crystal; theory; remark; hole barrier [eV]
Im-3m Fe(110) on C2/c BeP2(11-1); ML-r²SCAN+rVV10 with HSE06 band edges; this method failed a lab check; 0.80
hexagonal Ti(0001)/orthorhombic Ag2SiO3(010); ML-r²SCAN+rVV10 with HSE06 band edges; this method failed a lab check; 1.71